Estimates for ideal, clean interfaces

Q: What does ML-predicted r2SCAN+rVV10 give for Nb3Te(111) [Pm-3n] grown on CaI2(0001) [P-3m1] (remark: this method failed a lab check: work of separation)?
A: The work of separation is 0.56 J/m².

Q: What does ML-predicted r2SCAN+rVV10 give for BaNb7O9(001) [P4/mmm] grown on TaB(010) [Cmcm]?
A: The work of separation is 2.26 J/m².